ML estimates for known or invented materials (not simulated directly):

ML-r²SCAN gives Mg2B2O5 (P212121) (T = 300 K) a polycrystalline lattice thermal conductivity (100 nm grain size) of 5.6 W/mK.
ML-r2SCAN+U gives TaTi2NbO8 (P2/c) (T = 300 K) a polycrystalline lattice thermal conductivity (100 nm grain size) of 4.29 W/mK.
ML-r²SCAN predicts that Sc2Pt2O7 (Fd-3m) (at 300 K) has a polycrystalline lattice thermal conductivity (100 nm grain size) of 6.8 W/mK.
ML-r²SCAN predicts that HTaO3 (R3c) (T = 300 K) has a polycrystalline lattice thermal conductivity (100 nm grain size) of 5.1 W/mK.